Please note that all values here are machine-learned estimates of the indicated method's results, not actual calculations or measurements. Some random noise has been added.

The predicted segregation energy (dopant energy at the best interface site minus that inside the semiconductor) for vanadium at an interstitial site at the Si(001) face beneath a layer of W (bcc) (remark: an idealized interface), using ML-r2SCAN, is -2.0 eV.
Density functional theory with ML-HSE06 puts the pair binding energy for Na occupying one Sr site and substitutional Se on the O site on neighbouring sites in tetragonal SrTiO3 (remark: all defects neutral) at 1.2 eV.
System: cubic BN with one W atom in place of a host B atom sitting right next to the F-on-N substitution; functional: ML-HSE06; association energy (energy released on pairing, with all species neutral): about 0.6 eV.
Modelling ruthenium diboride-type RuB2(110) coated with Ir(111), with P impurities at 9.1e14 cm⁻² at the boundary (remark: not checked against measurements) with ML-r2SCAN, one finds that the relaxed separation energy per unit area is 1.9 J/m².
We report the ML-HSE06 neutral binding energy (referenced to the two isolated neutral defects, positive if pairing is favoured) for one Cr atom in place of a host Si atom with substitutional Sn on the Si site as its nearest neighbour in silicon as 0.45 eV.
The ML-HSE06 data give the neutral complex binding energy for a pair of adjacent defects in Al2O3 (C2/m) comprising an extra F atom between lattice sites and vanadium on the Al sublattice as 5.4 eV.
The ML-r2SCAN+rVV10 functional places the work of separation (relaxed separated slabs minus the joined interface, per unit area, with the impurity on its preferred side) for the CuPd(110)/zircon-type YVO4(100) stack with 3.4 atoms of S per square nanometre between the layers (remark: this method failed a lab check: a work of adhesion's change between two substrates) at 0.46 J/m².
